Approximate values: calculated results with some random noise added.

For a nearest-neighbor F_O–Hf_Si pair in alpha-quartz silica (remark: the host may rearrange around F_O(0)), approximate HSE gives the binding energy (positive if they attract) (between neutral defects) as about 0.8 eV.
Here the binding energy (positive if they attract) (between neutral defects) for C on O's site next to Mg on Ga's site in beta-Ga2O3 (C2/m) is given by approximate HSE as 1.99 eV.
As for a nearest-neighbor Mg_B–H_i pair in zinc blende boron nitride, the binding energy (positive if they attract) (between neutral defects) with approximate HSE comes out at about 4.64 eV.
For a system consisting of a nearest-neighbor Sn_In–Sn_In pair in monoclinic InGaZnO4 (IGZO) (#10, long-range-ordered alloy), the approximate HSE binding energy (positive if they attract) (between neutral defects) is -0.52 eV.
If you need the binding energy (positive if they attract) (between neutral defects) for a nearest-neighbor O_N–Si_Al pair in AlN (aluminum nitride), approximate HSE gives 2.38 eV.
Within the approximate HSE approximation, the binding energy (positive if they attract) (between neutral defects) for Ca on Al's site next to Ga on Al's site in α-Al2O3 (R-3c) takes the value about 0.02 eV.
For a system consisting of a nearest-neighbor Ge_Si–Na_i pair in Si (silicon), the approximate HSE binding energy (positive if they attract) (between neutral defects) is -0.6 eV.
